Output of a DFT surrogate for real and hypothetical materials (not first-principles results).

formula; symmetry; system; method; result
Ba9F14O2; P-3, no. 147; at a temperature of 300 K; ML-r²SCAN; median free path ℓ of the phonons that carry heat 36.0 nm
BiCeRb2Te4; P2/m, no. 10; -; ML-r2SCAN+rVV10; ΔE to next VB (same spin) 0.677 eV
AgBaSr4; P2_1/m, no. 11; -; ML-r²SCAN; elastic constant C11 20 GPa
O7Pb3Pr4S5; P3, no. 143; -; ML-HSE06; n 2.48